# Learned estimates of DFT results for materials that may not exist

Crystal, Functional, Conduction offset (film less substrate) [eV]
MgB9N(0001) (R-3m) grown on Y2MoO6(010) (C2/c), ML-r2SCAN+rVV10 with HSE06 band edges, 1.05
Pnma GeSe(100) on Pn-3m SiC2N4(110), ML-r2SCAN+rVV10 with HSE06 band edges, -1.97
P63/mmc CuScO2(11-22) on P3121 Se(10-10), ML-r2SCAN+rVV10 with HSE06 band edges, 2.24
HfZrO4(001) (P-1) [baddeleyite (001)] grown on Xe(111) (Fm-3m), ML-r2SCAN+rVV10 with HSE06 band edges, -1.68
Si3N4(10-10) (P31c) grown on LaRhO3(110) (Pnma), ML-r2SCAN+rVV10 with HSE06 band edges, 4.09
BiOF(001) (P4/nmm) grown on ZrO2(110) (Fm-3m), ML-r2SCAN+rVV10 with HSE06 band edges, -1.69
"BaO(100) (Fm-3m) grown on ZnIn2Se4(001) (I-4), coincidence cell 2", ML-r2SCAN+rVV10 with HSE06 band edges, 0.74
SrTiO3(110) (Pm-3m) grown on Ag3AsS4(010) (Pmn2_1), ML-r2SCAN+rVV10 with HSE06 band edges, 0.54
"Ba4As2O(001) (I4/mmm) grown on NaI(100) (Fm-3m), coincidence cell 2", ML-r2SCAN+rVV10 with HSE06 band edges, -1.17
TaRuSb(110) (F-43m) grown on Au2O3(010) (Fdd2), ML-r2SCAN+rVV10 with HSE06 band edges, -0.27
Mg3P2O8(011) (P2_1/c) grown on Ba2BiSbO6(10-11) (R-3), ML-r2SCAN+rVV10 with HSE06 band edges, 1.22
BiOCl(001) (P4/nmm) grown on Cu2SiS3(010) (Cc), ML-r2SCAN+rVV10 with HSE06 band edges, -1.61